Learned estimates of DFT results for possibly hypothetical materials (not simulated directly):

Q: What does ML-r2SCAN give for CuCdGeO4 (No. 2) (at a temperature of 300 K)?
A: The isotope-pure lattice thermal conductivity (LTC) is 5.4 W m-1 K-1.

Q: What does ML-r2SCAN give for Ca2FePdH6 (No. 123)?
A: The estimated band-gap energy is 0.00 eV.

Task: estimate the ML-r2SCAN result for Nb6CoGa3 (No. 38).
Answer: direction-averaged coefficient of linear thermal expansion (CLTE) at 300 K 7.7 ×10⁻⁶ K⁻¹

Task: estimate the ML-r2SCAN result for Al6TeO12 (R-3) (remark: without LO-TO splitting).
Answer: highest-frequency Γ mode without LO–TO splitting 847 cm⁻¹

Q: What does ML-r²SCAN with HSE06 band edges give for ZrNi2Si2 on H-terminated diamond(110) (remark: this method failed a lab check)?
A: The Φ_Bn is 4.91 eV.

Q: What does ML-r2SCAN give for BeSi2P2RuO12 (Imm2)?
A: The hole effective mass is 6.9 m_0.

Q: What does ML-r²SCAN+rVV10 give for PtIn2Se5 (No. 60)?
A: The electron effective mass m* is 0.53 m_0.

Task: estimate the ML-HSE06+SOC result for Al0.6875Ga0.3125As/In0.375Ga0.625As0.4375P0.5625 on In0.875Al0.125P(110) (remark: this method failed a lab check).
Answer: band offset CBM(second layer) − CBM(first layer) -0.55 eV

Q: What does ML-r²SCAN+rVV10 with HSE06 band edges give for monolayer h-BN on 1T-TaS2 (remark: this method failed a lab check)?
A: The Φ_Bn is 3.93 eV.

Task: estimate the ML-r2SCAN result for a-La–Si–O (33 at.% La, 5.8 at.% Si and 61.2 at.% O) (remark: a learned potential made the glass).
Answer: static k value 23.5

Q: What does an ML model of a dielectric-dependent hybrid+SOC give for a Na0.5K0.5NbO3/BiScO3 heterostructure, coherently strained to (001)-oriented SrTiO3 (remark: this method failed a lab check)?
A: The band offset VBM(first layer) − VBM(second layer) is -0.93 eV.

Task: estimate the ML-r2SCAN result for a-NbTeS (atomic ratio Nb:Te:S = 28:26:46) (remark: a learned potential made the glass).
Answer: static k value 19.1

Task: estimate the ML-r2SCAN result for Sr in Cu at 850 K.
Answer: intergranular segregation free energy -1.93 eV

Task: estimate the ML-r²SCAN+rVV10 with HSE06 band edges result for Fm-3m ThSe(100) on Fd-3m ZnGa2O4(100), fit 4 (remark: this method failed a lab check).
Answer: Φ_Bn 0.31 eV

Q: What does an ML model of a learned potential give for a-AsPS (atomic ratio As:P:S = 16:13:71)?
A: The mass density is 2.45 g/cm³.

Task: estimate the ML-r²SCAN+rVV10 result for RbLiSe (No. 129).
Answer: electron effective mass m* 0.29 m_0

Task: estimate the ML-r2SCAN result for Ba3Al11 (No. 71).
Answer: estimated band-gap energy 0.00 eV

Task: estimate the ML-r2SCAN result for Ca5Nb4O15(0001) surface (No. 164).
Answer: IP 5.93 eV

Task: estimate the ML-r2SCAN result for LuBeGe(11-22) surface (No. 187).
Answer: E_surf 1.63 J m⁻²

Task: estimate the ML-r2SCAN result for YAgOS (No. 59).
Answer: bulk elastic modulus 86 GPa

Task: estimate the ML-r2SCAN result for Li5AlO4 (Pbca).
Answer: ion-clamped dielectric constant (r²SCAN) 2.63

Task: estimate the ML-HSE06 result for a substitutional Hf impurity at the Se site in ordered Mg0.125Zn0.875Se (No. 216) (remark: further charges may be stable).
Answer: ε(−1/0) − E_v 2.06 eV

Task: estimate the ML-r²SCAN+rVV10 with HSE06 band edges result for Na(110) on a LiCl(001) substrate.
Answer: Φ_Bn 2.30 eV

Task: estimate the ML-PBEsol result for TiTa3N6(021) surface (No. 8).
Answer: E_surf 1.33 J m⁻²

Task: estimate the ML model of a dielectric-dependent hybrid+SOC result for an AgTaO3/Y0.5La0.5LuO3 heterostructure, coherently strained to (001)-oriented Sr0.5Ca0.5HfO3 (remark: this method failed a lab check).
Answer: band offset CBM(second layer) − CBM(first layer) 3.19 eV

Task: estimate the ML-r2SCAN result for Na2Ti4O9 (P-1) (remark: without LO-TO splitting).
Answer: highest-frequency Γ mode without LO–TO splitting 912 cm⁻¹

Q: What does ML-HSE06 give for N on S's site in Nb2PS10 (P21212) (remark: further charges may be stable)?
A: The ε(−1/0) − E_v is 0.88 eV.

Q: What does an ML model of the study of adsorption in HSE06 (starting from r²SCAN's structures) give for C30H38N4O6S2(101) surface (No. 2)?
A: The HSE06 adsorption energy of NH3 is -0.65 eV.

Q: What does ML-r²SCAN+rVV10 give for La4SiSbTe2 (No. 10)?
A: The estimated band-gap energy is 0.00 eV.

Q: What does ML-r2SCAN give for Pt5Si2(20-1) surface (No. 15)?
A: The E_surf is 1.47 J m⁻².

Task: estimate the ML-r²SCAN+U on a learned potential's paths result for V(O) migration in K3U4O12 (No. 166) (ion charge: 3, path: the easiest).
Answer: migration energy ΔE_m 0.80 eV

Task: estimate the ML-r²SCAN+rVV10 result for ThUMo2O8F4 (No. 2).
Answer: modulus of rigidity (G) 43.6 GPa